Surrogate-model predictions

ML-predicted HSE06 predicts that the 1NN complex of Mg occupying one B site with the Mn_i defect in bulk hexagonal BN has an energy gain upon Mg_B(-1) + Mn_i(+1) → Mg_B–Mn_i(0) of 2.29 eV.
ML-HSE06 predicts that Mg on Si's site next to vanadium (V, which isn't a vacancy) on C's site in 4H-SiC (P63mc) has an E$_b$ (energy cost of separating the pair) for $\mathrm{Mg_{Si}}$ (q = 0) + $\mathrm{vanadium_{C}}$ (q = +1) -> ($\mathrm{Mg_{Si}}$–$\mathrm{vanadium_{C}}$) (q = +1) of 2.17 eV.
ML-HSE06 gives cadmium on the lanthanum site paired with a Li_i interstitial in hexagonal La2O3 (P-3m1) an energy lowering upon pairing, Cd_La(-3) + Li_i(+1) → Cd_La–Li_i(-2) of 1.09 eV.
surrogate r2SCAN predicts that the +2 state of Hf_B bound to a nearest-neighbour B vacancy in BAs (F-43m) (zinc-blende) has a long-range migration barrier of 3.91 eV.